At the ML-r2SCAN+rVV10 with HSE06 band edges level, interstitial As in BaCa2As2 (P-3m1) (in the growth that favours it most) (remark: further charges may be stable) shows a formation energy with Fermi level in mid gap of 2.12 eV. According to an ML model of the study of a defect (r2SCAN, against HSE06's band edges), N_O in Y3GaO6 (Cmc21) (remark: further charges may be stable) has a defect's formation energy in mid-gap, under the growth that favours it of 2.00 eV. At the ML-r2SCAN+rVV10 with HSE06 band edges level, interstitial Ge in MgGeAs2 (I-42d) (in the growth that favours it most) (remark: further charges may be stable) shows a formation energy with Fermi level in mid gap of 3.02 eV. At the ML-r2SCAN with HSE06 band edges level, F on O's site in Ba3(PO4)2 (R-3m) (in the growth that favours it most) (remark: further charges may be stable) shows a formation energy with Fermi level in mid gap of 1.16 eV. According to ML-r2SCAN with HSE06 band edges, La_i in LaTaO4 (Pnc2) (defect formation energy minimized over growth conditions) (remark: further charges may be stable) has a formation energy with Fermi level in mid gap of 0.07 eV. At the ML-r2SCAN with HSE06 band edges level, V_O in BeZnOS (R3m) (defect formation energy minimized over growth conditions) (remark: further charges may be stable) shows a formation energy with Fermi level in mid gap of 1.73 eV. At the ML-r2SCAN+rVV10 with HSE06 band edges level, Te vacancy in MgZnTe2 (P3m1) (in the growth that favours it most) (remark: further charges may be stable) shows a formation energy with Fermi level in mid gap of 2.27 eV. At the ML model of the study of a defect (r2SCAN, against HSE06's band edges) level, Li_Be in BeS (F-43m) (remark: further charges may be stable) shows a defect's formation energy in mid-gap, under the growth that favours it of 0.27 eV. At the ML-r2SCAN with HSE06 band edges level, Bi on La's site in LaBiO3 (Pnma) (in the growth that favours it most) (remark: further charges may be stable) shows a formation energy with Fermi level in mid gap of 0.21 eV. At the ML-r2SCAN with HSE06 band edges level, interstitial Al in MgAl2SiP4 (Cm) (in the growth that favours it most) (remark: further charges may be stable) shows a formation energy with Fermi level in mid gap of 2.84 eV. At the ML-r2SCAN with HSE06 band edges level, H_i in Mg3Sc2Cr2Cu3F24 (P-421m) (defect formation energy minimized over growth conditions) (remark: further charges may be stable) shows a formation energy with Fermi level in mid gap of 0.69 eV. According to ML-r2SCAN with HSE06 band edges, O on Te's site in RuSbTe (P21/c) (in the growth that favours it most) (remark: further charges may be stable) has a formation energy with Fermi level in mid gap of 2.70 eV. At the ML-r2SCAN with HSE06 band edges level, Al_Be in BeZnS2 (Pna21) (defect formation energy minimized over growth conditions) (remark: further charges may be stable) shows a formation energy with Fermi level in mid gap of 0.13 eV. According to ML-r2SCAN+rVV10 with HSE06 band edges, Y_Si in SiS2 (P21/c) (defect formation energy minimized over growth conditions) (remark: further charges may be stable) has a formation energy with Fermi level in mid gap of 1.78 eV. According to ML-r2SCAN+rVV10 with HSE06 band edges, As on Se's site in MoSeS (P63mc) (in the growth that favours it most) (remark: further charges may be stable) has a formation energy with Fermi level in mid gap of 0.29 eV. According to ML-r2SCAN+rVV10 with HSE06 band edges, Tm_W in WSe2 (P63/mmc) (defect formation energy minimized over growth conditions) (remark: further charges may be stable) has a formation energy with Fermi level in mid gap of 2.92 eV. At the ML-r2SCAN with HSE06 band edges level, Ag_Sr in SrS (Fm-3m) (defect formation energy minimized over growth conditions) (remark: further charges may be stable) shows a formation energy with Fermi level in mid gap of 0.74 eV. At the ML-r2SCAN with HSE06 band edges level, N_O in Tb2TiO5 (Cmcm) (defect formation energy minimized over growth conditions) (remark: further charges may be stable) shows a formation energy with Fermi level in mid gap of 1.70 eV. At the ML-r2SCAN+rVV10 with HSE06 band edges level, V_Y in YPdScSe3 (Cmcm) (defect formation energy minimized over growth conditions) (remark: further charges may be stable) shows a formation energy with Fermi level in mid gap of 0.74 eV. According to ML-r2SCAN with HSE06 band edges, Si_Li in NaLiNH (Pnma) (defect formation energy minimized over growth conditions) (remark: further charges may be stable) has a formation energy with Fermi level in mid gap of 3.58 eV. At the ML model of the study of a defect (r2SCAN, against HSE06's band edges) level, Mg_i in Ga3AlP4 (I-42m) (remark: further charges may be stable) shows a defect's formation energy in mid-gap, under the growth that favours it of 2.37 eV. According to ML-r2SCAN with HSE06 band edges, Sc_i in KSc2GaSi2P6 (Cm) (defect formation energy minimized over growth conditions) (remark: further charges may be stable) has a formation energy with Fermi level in mid gap of 2.36 eV. According to ML-r2SCAN+rVV10 with HSE06 band edges, H_i in CdAl4Sb4Se (R3m) (defect formation energy minimized over growth conditions) (remark: further charges may be stable) has a formation energy with Fermi level in mid gap of 1.59 eV. At the ML model of the study of a defect (r2SCAN+rVV10, against HSE06's band edges) level, Pd_i in Ru2Se3S (P21) (remark: further charges may be stable) shows a defect's formation energy in mid-gap, under the growth that favours it of 2.51 eV. According to an ML model of the study of a defect (r2SCAN, against HSE06's band edges), Nb_W in WO3 (Pbcm) (remark: further charges may be stable) has a defect's formation energy in mid-gap, under the growth that favours it of 1.37 eV. According to ML-r2SCAN+rVV10 with HSE06 band edges, Mo_Mg in Pb2MgSe3 (P21/m) (defect formation energy minimized over growth conditions) (remark: further charges may be stable) has a formation energy with Fermi level in mid gap of 0.86 eV. According to ML-r2SCAN with HSE06 band edges, interstitial Ca in BaSr4Ca11O16 (I4/mmm) (in the growth that favours it most) (remark: further charges may be stable) has a formation energy with Fermi level in mid gap of 2.27 eV. According to ML-r2SCAN with HSE06 band edges, V_Ba in Ba(IO3)2 (P21) (defect formation energy minimized over growth conditions) (remark: further charges may be stable) has a formation energy with Fermi level in mid gap of 1.62 eV. According to ML-r2SCAN with HSE06 band edges, substitutional vanadium on the silicon site in CaMgSi2O6 (C2/c) (defect formation energy minimized over growth conditions) (remark: further charges may be stable) has a formation energy with Fermi level in mid gap of 0.69 eV. At the ML model of the study of a defect (r2SCAN, against HSE06's band edges) level, Li_Be in Be2SnSiAs4 (I-4) (remark: further charges may be stable) shows a defect's formation energy in mid-gap, under the growth that favours it of 0.46 eV. At the ML-r2SCAN with HSE06 band edges level, N_Se in Rb2Zn13AgHgSbSe16 (P21) (defect formation energy minimized over growth conditions) (remark: further charges may be stable) shows a formation energy with Fermi level in mid gap of 2.46 eV. According to ML-r2SCAN with HSE06 band edges, Al_Mg in YAgMgF6 (P42nm) (defect formation energy minimized over growth conditions) (remark: further charges may be stable) has a formation energy with Fermi level in mid gap of 1.90 eV.